Machine-learning estimates, not calculations

Im-3m Na(110) on P6/mmm NbB2(0001) / ML-r2SCAN+rVV10 / work of separation: 1.83 J/m²
Pmmn Cu$_{3}$Al(100)/Pna2$_{1}$ MgSiN$_{2}$(100) interface / ML-r2SCAN+rVV10 (remark: this method failed a lab check: work of separation) / work of separation: 1.94 J/m²
Im-3m V(110) on Fm-3m Cs2SnCl6(110) / ML-r2SCAN+rVV10 (remark: this method failed a lab check: work of separation) / work of separation: 1.51 J/m²
P6$_{3}$/mmc Mg(0001)/R$\bar{3}$ Ba$_{2}$BiSbO$_{6}$(0001) interface / ML-r2SCAN+rVV10 (remark: this method failed a lab check: work of separation) / work of separation: 1.19 J/m²
Cmcm Pd$_{3}$Te$_{2}$(021)/Pnma Ni$_{2}$Si(001) interface / ML-r2SCAN+rVV10 / work of separation: 2.87 J/m²
Pm$\bar{3}$m HoHg(100)/C222$_{1}$ Y$_{3}$TaO$_{7}$(010) interface / ML-r2SCAN+rVV10 (remark: this method failed a lab check: work of separation) / work of separation: 1.91 J/m²
P6$_{3}$/mcm Y$_{5}$Ge$_{3}$(0001)/P6$_{3}$/mcm Zr$_{5}$Al$_{3}$C(0001) interface / ML-r2SCAN+rVV10 / work of separation: 3.76 J/m²
I$\bar{4}$3d Cu$_{15}$Si$_{4}$(110)/Fd$\bar{3}$m MgCu$_{2}$(110) interface / ML-r2SCAN+rVV10 / work of separation: 3.34 J/m²
F$\bar{4}$3m NiMnSb(100)/F$\bar{4}$3m TaRuSb(100) interface / ML-r2SCAN+rVV10 (remark: this method failed a lab check: work of separation) / work of separation: 2.95 J/m²
P6$_{3}$mc GaN(10$\bar{1}$0)/Pnna BiTaO$_{4}$(110) interface / ML-r2SCAN+rVV10 / work of separation: 1.47 J/m²
Ca(001) on ZnO(10−10) (wurtzite structure) / ML-r2SCAN+rVV10 (remark: this method failed a lab check: a work of adhesion's change between two substrates) / work of separation: 1.9 J/m²
Pm-3m PdCu3(100) on P63/mmc Sc2O2S(0001) / ML-r2SCAN+rVV10 (remark: this method failed a lab check: work of separation) / work of separation: 0.96 J/m²
Im$\bar{3}$m V(110)/Cmcm TiSi$_{2}$(001) interface / ML-r2SCAN+rVV10 / work of separation: 4.22 J/m²
R$\bar{3}$c Ni$_{3}$C(11$\bar{2}$3)/P6$_{3}$/mmc Zn(0001) interface / ML-r2SCAN+rVV10 / work of separation: 2.8 J/m²
Fm$\bar{3}$m Co(111)/P4/mmm NbRu(110) interface / ML-r2SCAN+rVV10 / work of separation: 4.91 J/m²
P4/nmm InBi(001)/Cmcm ScGe(001) interface / ML-r2SCAN+rVV10 / work of separation: 0.89 J/m²